Machine-learning estimates, not calculations

Compound	Space group	System	Functional	Remark	Result
zinc-blende gallium monoarsenide	-	N_As-Lu_Ga complex	surrogate hybrid DFT (HSE06)	-	binding energy (positive if they attract) (Lu_Ga(0) + N_As(0) → Lu_Ga–N_As(0)) 0.62 eV
diamond (carbon)	-	C_i-Si_C complex	estimated hybrid DFT (HSE06)	shallow levels aren't counted	transition level above valence band (+1/0) 1.18 eV
corundum (aluminum(III) oxide)	-	Li_Al-Ga_Al complex	ML-predicted hybrid DFT (HSE06)	-	binding energy (positive if they attract) (Ga_Al(0) + Li_Al(-2) → Ga_Al–Li_Al(-2)) 0.05 eV
zinc-blende cadmium(II) telluride	-	Zn_Cd-Ge_Cd complex	ML-hybrid DFT (HSE06)	-	binding energy (positive if they attract) (Ge_Cd(0) + Zn_Cd(0) → Ge_Cd–Zn_Cd(0)) 0.11 eV
zirconium(IV) silicate	No. 141	vacancy-mediated carbon diffusion on the oxygen sublattice, zircon-type, q = 0	ML-hybrid DFT (HSE06)	-	migration barrier 2.22 eV
beta-carborundum	-	O_i-B_Si complex	ML-predicted hybrid DFT (HSE06)	-	binding energy (positive if they attract) (B_Si(0) + O_i(0) → B_Si–O_i(0)) 1.52 eV
yttrium oxide fluoride	No. 166	diffusion of interstitial arsenic, rhombohedral, q = +1	ML-hybrid DFT (HSE06)	-	migration barrier 1.54 eV
InGaZnO4	P2/m	La on In's site next to W on Zn's site, an ordered alloy	surrogate hybrid DFT (HSE06)	-	binding energy (positive if they attract) (La_In(0) + W_Zn(+1) → La_In–W_Zn(+1)) 0.08 eV